Machine-learning estimates, not calculations

| Crystal | Space group | Case | Method | Result |
|---|---|---|---|---|
| wurtzite GaN | - | 1NN complex of C at an interstitial site with the In_Ga substitutional defect | estimated HSE06 | energy released by the reaction In_Ga(0) + C_i(+2) → In_Ga–C_i(+2) 0.09 eV |
| zinc-blende GaP | - | In substituting for Ga paired with Li replacing a Ga atom | surrogate HSE06 | binding energy (positive if they attract) (In_Ga(0) + Li_Ga(0) → In_Ga–Li_Ga(0)) 0.1 eV |
| monoclinic HfO2 | - | Si_O-Ni_i complex | ML-predicted HSE06 | stabilization energy of the pair in Si_O(-1) + Ni_i(0) → Si_O–Ni_i(-1) 1.46 eV |
| 4H-silicon carbide | #186 | vanadium incorporated on the C sublattice next to P incorporated on the C sublattice | surrogate HSE | E_bind (EF at the CBM, isolated defects minus complex) 0.46 eV |
| α-Al2O3 | - | Be in place of one Al atom paired with a N atom occupying an O site | ML-estimated HSE06 | binding energy (attraction positive) for Be_Al(-1) + N_O(-1) → Be_Al–N_O(-2) -0.74 eV |
| diamond cubic Si | - | complex of a Pt atom occupying a Si site and an extra, interstitial Mn atom | ML-predicted HSE06 | binding energy (positive if they attract) (Pt_Si(0) + Mn_i(+2) → Pt_Si–Mn_i(+2)) 0.9 eV |
| monoclinic Ga2O3 | - | As on the Ga site next to a P atom occupying an O site | ML-predicted HSE06 | binding energy (attraction positive) for As_Ga(+2) + P_O(+5) → As_Ga–P_O(+7) -2.11 eV |
| HfZrO4 | Pc | interstitial Cr as a nearest neighbour of a single Ca atom replacing Zr, an ordered alloy | ML-predicted HSE06 | binding energy for Ca_Zr(-2) + Cr_i(+1) → Ca_Zr–Cr_i(-1) 0.69 eV |
| B1 MgO | - | I on O's site next to P on O's site | surrogate HSE06 | binding energy (positive if they attract) (I_O(+1) + P_O(-1) → I_O–P_O(0)) 0.84 eV |
| monoclinic ZrO2 | P21/c | Na_Zr-C_i pair | surrogate HSE06 | reaction energy gain for Na_Zr(-3) + C_i(0) → Na_Zr–C_i(-3) 0.78 eV |
| alpha-quartz GeO2 | P3121 | nearest-neighbour pair of an extra F atom between lattice sites and Mo substituting for Ge | ML-predicted HSE06 | reaction energy gain for Mo_Ge(0) + F_i(-1) → Mo_Ge–F_i(-1) 0.57 eV |
| zinc-blende AlAs | - | nearest-neighbor pair of a Re_Al substitution and N at an As site | ML-HSE06 | energy released by the reaction N_As(0) + Re_Al(+2) → N_As–Re_Al(+2) 0.04 eV |
| α-quartz SiO2 | P3221 | complex of As on the O sublattice and one H atom in an interstitial position at nearest-neighbour separation | ML-estimated HSE06 | binding energy, neutral complex from neutral partners 4.63 eV |
| wurtzite AlN | P63mc | Mo_Al substitution next to zirconium in place of one aluminum atom | ML-predicted HSE06 | binding energy associated with Mo_Al(-1) + Zr_Al(0) → Mo_Al–Zr_Al(-1) 1.23 eV |
| zinc-blende GaAs | F-43m | C_i interstitial beside an Ag atom occupying a Ga site | ML-estimated HSE06 | fixed-charge binding energy (q = -2) 0.45 eV |
| crystalline InGaZnO4, with Ga and Zn ordered in rows | - | Al on In's site next to Ta on Zn's site | ML-HSE06 | energy gain upon Al_In(0) + Ta_Zn(+2) → Al_In–Ta_Zn(+2) 0.11 eV |
| diamond-cubic Ge | - | first-neighbour pair formed by the N_i defect and Zn on the Ge sublattice | estimated HSE06 | binding energy with the Fermi level at the valence band's top 1.08 eV |
| wurtzite ZnO | - | one Y atom in place of a host Zn atom next to the B_Zn substitutional defect | ML-HSE06 | binding energy for B_Zn(+1) + Y_Zn(+1) → B_Zn–Y_Zn(+2) -0.21 eV |